formula; symmetry; case; theory; result
LiCdNbO4; Pnma; (201)-oriented surface; ML-RPBE; ΔE_ads(CO) at the RPBE level -0.37 eV
TmCu2As2; I4/mmm; (103)-oriented surface; an ML model of the study of adsorption in HSE06+D4 (starting from r²SCAN's structures); ΔE_ads of H (HSE06-D4) -0.03 eV
CeMnFeB6; Pmmm; (101)-oriented surface; ML-RPBE; DFT (RPBE) adsorption energy for O* -1.47 eV
LiLaGe2; Pnma; (100)-oriented surface; ML-RPBE; DFT (RPBE) adsorption energy for H* -0.24 eV
SrIrO3; Cmcm; (010)-oriented surface; ML-RPBE; DFT (RPBE) adsorption energy for H* -0.58 eV
Sr2IrSi2; C2/m; (11-2)-oriented surface; ML-DFT-r2SCAN; E_ads(H) from r2SCAN -0.73 eV
MgRuSi; P-62m; (11-21)-oriented surface; ML-DFT-r2SCAN; ΔE_ads(NH3) at the r²SCAN level -1.16 eV
Hf2Al3Te4; P-3m1; (10-10)-oriented surface; ML-RPBE; ΔE_ads(NH2) at the RPBE level -0.83 eV
CoGeS4; P-42m; (001)-oriented surface; an ML model of the study of adsorption in HSE06 (starting from r²SCAN's structures); adsorption energy E_ads of N at the HSE06 level 2.16 eV
ZrMn3; Pm-3m; (100) surface; ML-RPBE; ΔE_ads(CO) at the RPBE level -2.18 eV
Pt3Au2Hg2Zn4; Cmmm; (010)-oriented surface; ML-BEEF-vdW, on RPBE's structures; H adsorption energy (BEEF-vdW) 0.34 eV
ZrCu2Al2; I4/mmm; (103)-oriented surface; an ML model of the study of adsorption in HSE06 (starting from r²SCAN's structures); adsorption energy E_ads of S at the HSE06 level -2.49 eV
Ba2Ni3PtTl2In2; Pm; (11-2)-oriented surface; ML-DFT-r2SCAN; E_ads(O) from r2SCAN -0.61 eV
InSi2Ni8Hg; Pmc21; (110) surface; ML-DFT-r2SCAN; ΔE_ads(CO) at the r²SCAN level -2.04 eV
CaHfN2; P4/nmm; (001)-oriented surface; ML-DFT-r2SCAN; E_ads(O) from r2SCAN 0.61 eV
Zr6PdGa; Pm-3; (111)-oriented surface; an ML model of the study of adsorption in HSE06+D4 (starting from r²SCAN's structures); ΔE_ads of F (HSE06-D4) -3.01 eV
ThSc4N6; Cmcm; (130)-oriented surface; an ML model of the study of adsorption in HSE06 (starting from r²SCAN+rVV10's structures); adsorption energy E_ads of O at the HSE06 level 0.11 eV
NbWC2; P63/mmc; (10-10)-oriented surface; ML-RPBE; DFT (RPBE) adsorption energy for N* -0.81 eV
Ba2Pa4Si7Ge5; C2; (22-1)-oriented surface; ML-DFT-r2SCAN; E_ads(F) from r2SCAN -2.29 eV
BaSc4As3; P4/mmm; (102) surface; an ML model of the study of adsorption in HSE06+D4 (starting from r²SCAN's structures); ΔE_ads of Cl (HSE06-D4) -3.25 eV
BaY2WTe6; P-1; (-211)-oriented surface; ML-DFT-r2SCAN; E_ads(H) from r2SCAN 0.12 eV
NaCdP; P4/nmm; (110)-oriented surface; an ML model of the study of adsorption in HSE06 (starting from r²SCAN's structures); adsorption energy E_ads of S at the HSE06 level -0.48 eV
SrBa3GeSi; P21/m; (10-1)-oriented surface; an ML model of the study of adsorption in HSE06+D4 (starting from r²SCAN's structures); ΔE_ads of S (HSE06-D4) -2.88 eV
YbPtO3; Cmcm; (131)-oriented surface; ML-RPBE; DFT (RPBE) adsorption energy for O* 1.72 eV